# Predictions of a model fitted to DFT for possibly hypothetical materials

| crystal | theory | remark | work of interfacial separation [J m⁻²] |
|---|---|---|---|
| rhombohedral LaAlO3(0001)/LiI(100) interface | ML-r2SCAN+rVV10 | this method failed a lab check | 0.74 |
| LaRh(010)/Cu3Al(100) interface, lattice match 2 | ML-r2SCAN+rVV10 | this method failed a lab check | 2.18 |
| K3P(0001)/YB6(111) interface, lattice match 2 | ML-r2SCAN+rVV10 | this method failed a lab check | 0.55 |
| NiAl(110)/CuTe(001) interface | ML-r2SCAN+rVV10 | this method failed a lab check | 0.72 |
| BeSiN2(010)/Ca4Bi2O(001) interface | ML-r2SCAN+rVV10 | this method failed a lab check | 1.06 |
| TaB(111)/SrO(100) interface | ML-r2SCAN+rVV10 | this method failed a lab check | 1.29 |
| PtSn(10-11)/LaZn5(0001) interface | ML-r2SCAN+rVV10 | this method failed a lab check | 2.89 |
| AlTi4N3(0001)/polar orthorhombic ZrO2(100) interface | ML-r2SCAN+rVV10 | this method failed a lab check | 3.11 |
| R-3m CuAlO2(11-20) on P21/m PbTi3O7(001) | ML-r2SCAN+rVV10 | this method failed a lab check | 1.50 |
| MnGa(001)/Sc2C(01-11) interface | ML-r2SCAN+rVV10 | this method failed a lab check | 2.74 |
| P42/mnm SnO2(100) on Immm Na2PtO2(010) | ML-r2SCAN+rVV10 | this method failed a lab check | 1.22 |
| 4H SiC(0001)A/SrO(100) interface | ML-r2SCAN+rVV10 | this method failed a lab check | 2.05 |
| ScSb(100)/Ti3SiC2(0001) interface | ML-r2SCAN+rVV10 | this method failed a lab check | 2.70 |
| CaO(100)/SnO2(100) interface | ML-r2SCAN+rVV10 | this method failed a lab check | 0.53 |
| Fm-3m SrO(100) on P-3m1 La2O2S(0001), fit 2 | ML-r2SCAN+rVV10 | this method failed a lab check | 0.71 |
| P-3m1 Cs2PtC2(10-10) on P-6m2 TaN(10-10) | ML-r2SCAN+rVV10 | this method failed a lab check | 0.57 |
| Ag2F(01-11)/TiNiSn(110) interface | ML-r2SCAN+rVV10 | this method failed a lab check | 2.52 |
| Cmmm Nb5B6(010) on Pn-3m SiC2N4(110) | ML-r2SCAN+rVV10 | this method failed a lab check | 1.69 |
| Ta2Se3(10-1)/Mg2PN3(100) interface | ML-r2SCAN+rVV10 | this method failed a lab check | 0.49 |
| MoSe2(0001)/BiGaO3(010) interface | ML-r2SCAN+rVV10 | this method failed a lab check | 0.23 |
| Fm-3m PbS(100) on R-3c Al2O3(0001) | ML-r2SCAN+rVV10 | this method failed a lab check | 1.02 |
| C2/m Al2O3(100) on Pm-3m PbTiO3(100) | ML-r2SCAN+rVV10 | this method failed a lab check | 1.80 |
| BaCu2O2(100)/TiW(111) [bcc (111)] interface | ML-r2SCAN+rVV10 | this method failed a lab check | 3.43 |
| PrMg(100)/PbS(111) interface | ML-r2SCAN+rVV10 | this method failed a lab check | 2.62 |